Learned estimates of DFT results for materials that may not exist (not calculations)

According to ML-r2SCAN, Sr3MoAs4W (I4mm) has an E_form of -0.75 eV/atom. At the ML-r²SCAN+rVV10 level, In3Se4S (R-3m) shows an E_form of -0.57 eV/atom. At the ML-r2SCAN level, Al3In2GaAg (I4/mmm) shows an E_form of 0.09 eV/atom. At the ML-r2SCAN level, tetragonal LiZrAs (P4/nmm) shows an E_form of -0.95 eV/atom.